Output of a DFT surrogate for possibly hypothetical materials (not calculations)

Task: estimate the ML-DFT-HSE06 result for BaBiMnO6 (P-31c).
Answer: estimated band gap 0.4 eV

Q: What does ML-DFT-HSE06 give for LiNa4O8Sn2Tb (P312) (remark: 4f levels left out)?
A: The estimated band gap is 4.5 eV.

Q: What does ML-DFT-HSE06 give for Sc4Bi2AsP (P2/m)?
A: The estimated band gap is 0.0 eV.

Q: What does ML-DFT-HSE06 give for AlTi2O5F (I4/m)?
A: The estimated band gap is 4.3 eV.

Task: estimate the ML-GW (G0W0 from r²SCAN) result for CrO5Pa (C2).
Answer: estimated band gap 1.3 eV

Q: What does ML-DFT-HSE06 give for BrIMg4O8TaV (Pbcm)?
A: The estimated band gap is 2.8 eV.

Task: estimate the ML-DFT-HSE06 result for As2In3 (P-3m1).
Answer: estimated band gap 0.0 eV

Q: What does ML-DFT-HSE06 give for Na2MnHfSe4 (P2/m)?
A: The estimated band gap is 1.1 eV.

Q: What does ML-HSE06 with spin-orbit coupling give for As2Na2Pt (Cmcm)?
A: The estimated band gap is 0.4 eV.

Task: estimate the ML-DFT-HSE06 result for RuSiSr2 (R3m).
Answer: estimated band gap 0.0 eV

Task: estimate the ML-GW (G0W0 from r²SCAN) result for Ag2CdGeSe2Te2 (P-1).
Answer: estimated band gap 0.9 eV

Task: estimate the ML-DFT-HSE06 result for AgLi2S4V (I-42m).
Answer: estimated band gap 1.9 eV